Calculated results with some random noise added

formula; symmetry; system; functional; remark; result
α-quartz SiO2; -; N on O's site next to a vacancy of O; approximate HSE06; N_O–v_O(0) has rearranged away from the named sites; binding energy (positive if they attract) (between neutral defects) 1.76 eV
4H-SiC; P63mc; Mg-on-Si substitution and an empty Si lattice site side by side; approximate HSE06; "Mg_Si–v_Si(-4) may not be converged; Mg_Si–v_Si can rearrange into a lower defect; v_Si can rearrange into a lower defect"; binding energy of the complex formed via Mg_Si(-2) + v_Si(-2) → Mg_Si–v_Si(-4) -1.47 eV
hexagonal La2O3; -; one Sr atom in place of a host La atom with one Al atom in place of a host La atom as its nearest neighbour; approximate HSE06; the host may rearrange around Al_La–Sr_La(+1); binding energy (positive if they attract) (Al_La(+1) + Sr_La(0) → Al_La–Sr_La(+1)) 0.29 eV
bulk 2H-WSe2; -; one Mo atom in place of a host W atom and a vacancy on the Se sublattice on neighbouring sites; approximate HSE06; -; binding energy (positive if they attract) (Fermi level at the conduction band's bottom) 0.37 eV